Estimated by a model fitted to DFT

Crystal, Functional, Remark, Ideal work of separation [J m-2]
Ir(001)/wurtzite-structured BeO(10−10) stack, ML-r2SCAN+rVV10, this method failed a lab check: a work of adhesion's change between two substrates, 1
NbGa3(001)/Sr3GaN3(0001) stack, ML-r2SCAN+rVV10, this method failed a lab check: work of separation, 1.5
Ti(10-10)/cubic La(100) stack, ML-r2SCAN+rVV10, -, 2.6
PrMg(110)/WN(0001) stack, ML-r2SCAN+rVV10, -, 4.3
ThO2(111)/AgBr(100) stack, ML-r2SCAN+rVV10, -, 0.5
Pt2Ge(10-10)/TiO2(100) [P4_2/mnm] stack, ML-r2SCAN+rVV10, this method failed a lab check: work of separation, 0.6
ZnGeO3(0001)/Mg4Nb2O9(0001) stack, ML-r2SCAN+rVV10, -, 2
Al(100)/ThP(100) stack, ML-r2SCAN+rVV10, -, 1.4
PtIn2(110)/SrGa4(112) stack, ML-r2SCAN+rVV10, -, 1.6
Im-3m Mo(110) on P21/c Sr2B2O5(101), ML-r2SCAN+rVV10, this method failed a lab check: work of separation, 0.4
I41md NbP(001) on Pnma ZrGe(001), ML-r2SCAN+rVV10, -, 3.4
Cr(110)/rock salt-structured BaO(110) stack, ML-r2SCAN+rVV10, this method failed a lab check: a work of adhesion's change between two substrates, 1.6
SrTl(110)/BaAg5(0001) stack, ML-r2SCAN+rVV10, -, 1.6
Ag3Sn(001)/NbSe2(0001) stack, ML-r2SCAN+rVV10, -, 0.9
Ti3AlN(110)/MnSb(10-10) stack, ML-r2SCAN+rVV10, -, 3.1
CuMnAs(001)/Sr3V2O8(01-12) stack, ML-r2SCAN+rVV10, this method failed a lab check: work of separation, 0.9
Cr2AlC(0001)/Nb21S8(110) stack, ML-r2SCAN+rVV10, -, 4.5
P-3m1 La2O2S(0001) on I41/a SrWO4(101), ML-r2SCAN+rVV10, -, 0.7
BaAg5(10-10)/Ti2AlN(10-10) stack, ML-r2SCAN+rVV10, -, 1.5
P3121 IrGe4(10-11) on P42/mnm TiO2(100), ML-r2SCAN+rVV10, this method failed a lab check: work of separation, 0.6
Ti3Ge(110)/Mo3Ga(100) stack, ML-r2SCAN+rVV10, -, 4.3
PdCu3(100)/Ru(0001) stack, ML-r2SCAN+rVV10, -, 4
Ca3WO6(001)/ZnSe(110) stack, ML-r2SCAN+rVV10, -, 1
Be(0001)/Ti8C5(01-12) stack, ML-r2SCAN+rVV10, -, 3